Approximate values from a learned model for possibly hypothetical materials

[ML-r²SCAN+rVV10] MgCd2Ge2S3O2 (Pnc2): ΔHf = -1.14 eV atom⁻¹
[ML-r²SCAN] crystalline Ti3TaN4/a-Al2O3 interface, interfacial oxygen 2 nm⁻² (remark: a learned potential made the glass): unrelaxed W_sep = 2.59 J m-2
[ML-r²SCAN+U] C11H16N4O5 (C2221), at 300 K: κL (isotopically pure) = 1.36 W/m·K
[ML-r²SCAN] Ca3LaGe6Bi2 (Pnma): estimated energy gap = 0.00 eV